Estimated by a model fitted to DFT

| Crystal | Symmetry | Case | Functional | Remark | Result |
|---|---|---|---|---|---|
| wurtzite AlN | P63mc | Nb substituting for Al paired with S replacing a N atom | ML-predicted HSE06 | - | energy lowering upon pairing, Nb_Al(0) + S_N(+1) → Nb_Al–S_N(+1) 0.58 eV |
| beta-Si3N4 | - | 1NN complex of Hf occupying one Si site with interstitial Li | ML-predicted HSE06 | - | complex binding energy with E_F at the valence band's top 0.24 eV |
| ferroelectric orthorhombic HfO2 | - | extra Co atom between lattice sites in the first coordination shell of Ca occupying one Hf site | ML-HSE06 | - | binding energy evaluated at the conduction band's bottom -0.24 eV |
| zinc-blende SiGe | F-43m | Bi on Ge's site next to Mg on Ge's site, an ordered alloy | ML-predicted HSE06 | - | complex binding energy, Bi_Ge(+1) + Mg_Ge(0) → Bi_Ge–Mg_Ge(+1) 0.3 eV |
| zinc-blende ZnS | - | S_Zn-Sn_Zn pair | ML-HSE06 | - | pair binding energy at total charge -2 0.76 eV |
| bixbyite In2O3 | Ia-3 | Hf_In substitution paired with yttrium at an indium site | surrogate HSE06 | - | binding energy (positive if they attract) (between neutral defects) 0.07 eV |
| Sc2O3 | Ia-3 | Pd on interstitial sites in the 0 charge state, bixbyite | surrogate r2SCAN | - | migration energy 0.93 eV |
| zinc-blende GaAs | F-43m | Sn substituting for Ga and the Ca_Ga substitutional defect on neighbouring sites | ML-predicted HSE06 | - | binding energy with the Fermi level at the conduction band's bottom 0.26 eV |
| wurtzite ZnO | - | Si on O's site next to interstitial Na | surrogate HSE06 | - | binding energy with the Fermi level at the valence band's top -1.05 eV |
| GaP | F-43m | Pt in interstitial configuration, q = +2, zinc-blende | surrogate HSE06 | - | long-range migration barrier 1.07 eV |
| corundum (Al2O3) | - | vacancy of Al next to a vacancy of Al | estimated HSE06 | shallow levels aren't counted | -2/-3 level, VBM-referenced 2.14 eV |
| A-La2O3 | - | interstitial H atom immediately neighbouring a single Si atom replacing O | ML-estimated HSE06 | - | binding energy evaluated at the conduction band's bottom 0.14 eV |